Estimated by a model fitted to DFT

Crystal  Theory  Remark  Result
Pb(001) on SrSnO3(001) (orthorhombic perovskite structure)  estimated r2SCAN+rVV10  this method failed a lab check: a work of adhesion's change between two substrates  work of interfacial separation per unit area 0.8 J/m²
Pm-3m ThRh3(111) on P63/mmc Nb2GaC(0001)  estimated r2SCAN+rVV10  -  interface separation energy 4.6 J/m²
B2 TiTc(110)/rock-salt MgO(100) interface  estimated r2SCAN+rVV10  this method failed a lab check: work of separation  interface separation energy 0.9 J/m²
orthorhombic NbB(010)/hexagonal Ti₅Si₃(101̄1) interface  estimated r2SCAN+rVV10  -  interface separation energy 4.7 J/m²
monoclinic Ag₂SiS₃(001)/cubic BaSe(100) interface  estimated r2SCAN+rVV10  -  interface separation energy 0.7 J/m²
interface between Ba(110) and LaInO₃(100) (orthorhombic perovskite type)  estimated r2SCAN+rVV10  this method failed a lab check: a work of adhesion's change between two substrates  work of interfacial separation per unit area 1.8 J/m²
Heusler Co₂MnSn(110)/hexagonal Zr₅Al₃C(101̄1) interface  estimated r2SCAN+rVV10  -  interface separation energy 3.3 J/m²
monoclinic InGa₃N₄(010) [wurtzite (11-20)]/tetragonal TmOI(001) interface  estimated r2SCAN+rVV10  -  interface separation energy 0.4 J/m²
fcc Th(111)/cubic TiN(100) interface  estimated r2SCAN+rVV10  -  interface separation energy 2.1 J/m²
C15 YNi₂(110)/fcc Cu(111) interface  estimated r2SCAN+rVV10  -  interface separation energy 3.4 J/m²
SiC(110) (F4̄3m)/monoclinic ZnSiO₃(110) interface  estimated r2SCAN+rVV10  -  interface separation energy 2.3 J/m²
Pm-3m TiRu(100) on R-3m RbLaS2(10-14)  estimated r2SCAN+rVV10  this method failed a lab check: work of separation  interface separation energy 1.7 J/m²
cubic Ir₃Ge₇(100)/perovskite Ti₃AlC(110) interface  estimated r2SCAN+rVV10  -  interface separation energy 4.3 J/m²
tetragonal Nb₅Se₄(110)/sillenite Bi₁₂SiO₂₀(110) interface  estimated r2SCAN+rVV10  this method failed a lab check: work of separation  interface separation energy 1 J/m²
interface between Ce(001) and Ti₅Si₃(101̄0) (Mn5Si3 type)  estimated r2SCAN+rVV10  this method has passed no lab check, and failed one on pairs that react  work of interfacial separation per unit area 2.7 J/m²
kagome CoSn(101̄0)/cubic HoTe(100) interface  estimated r2SCAN+rVV10  -  interface separation energy 1.8 J/m²
rhombohedral Bi(0001)/hexagonal Sr₃GaN₃(0001) interface  estimated r2SCAN+rVV10  this method failed a lab check: work of separation  interface separation energy 0.6 J/m²
orthorhombic Pd₂B(101)/hexagonal Cr₂AlC(0001) interface  estimated r2SCAN+rVV10  -  interface separation energy 4.5 J/m²
hexagonal InN(101̄0)/monoclinic CaGa₄O₇(201̄) interface  estimated r2SCAN+rVV10  -  interface separation energy 1.6 J/m²
P63/mmc SrAgP(10-10) on Pm-3m BaZrO3(100)  estimated r2SCAN+rVV10  -  interface separation energy 0.9 J/m²
trigonal TiTe₂(0001)/tetragonal TiSb₂(112) interface  estimated r2SCAN+rVV10  -  interface separation energy 0.5 J/m²
I-4 ZnGa2S4(100) on Ibam Ba2ZnBi2(010)  estimated r2SCAN+rVV10  -  interface separation energy 0.6 J/m²
α-V₂C(110)/hexagonal C(0001) interface  estimated r2SCAN+rVV10  -  interface separation energy 1.5 J/m²
I4/mcm Ta2B(001) on Fd-3m MgAl2O4(100)  estimated r2SCAN+rVV10  this method failed a lab check: work of separation  interface separation energy 2.9 J/m²